Formula & Symmetry & Method & Resistivity ρ at 300 K [micro-ohm cm] \\
\hline
orthorhombic Al3Ta2Ti3 & Immm, #71 & ML-r2SCAN & 56 \\
orthorhombic Au2Pd7Mg14Sr10Ba5 & Cmmm, #65 & ML-PBEsol & 57 \\
tetragonal PdHf & P4/nmm, #129 & ML-r2SCAN & 16.1 \\
tetragonal Hf4MgC5 & I4/m, #87 & ML-r2SCAN & 14.2 \\
trigonal Al6PdMg2 & P-3m1, #164 & ML-r2SCAN & 16.2 \\
orthorhombic La3PS2 & Immm, #71 & ML-r2SCAN & 17.8 \\
CoBe3 & Immm & ML-PBEsol & 10.6 \\
cubic zirconium monophosphide (ZrP) & Fm-3m, #225 & ML-PBEsol & 16.6 \\